Estimates, from a fitted model

For each compound: ML-estimated heat of formation [eV/atom]; ML-estimated characteristic Debye temperature [K]; ML-estimated linear thermal expansivity [10⁻⁶ K⁻¹]
MoBr₄O -0.88 135 30.0
LaPRh2O7 -2.21 407 7.5
Sn2Nb6O11 -2.42 409 7.8
Au₅MnSc₃ -0.70 228 14.8
Ca3Si -0.41 320 20.2
triclinic Mg₃As₄O₁₃ (P-1, triclinic) -2.03 517 6.6
MoBa₂O₅ -2.80 313 13.6
Tm₄Tb₂S₉ -2.33 281 11.2
SrH₁₂O₆F₂ -1.48 375 24.1
Bi₄Ag₂Ce₃S₃I₁₇ -0.92 118 21.9
OsGe3 -0.10 352 9.7
ZrBi₃ -0.35 154 14.6
Rb₅I₅Cl₄ -1.50 116 42.9
Zr₀.₉Sc₀.₁O₁.₉₄₃₄ -3.80 571 8.3
Ni₁₅CoVRb₃ -0.01 317 14.2
SCl₄ -0.30 151 38.0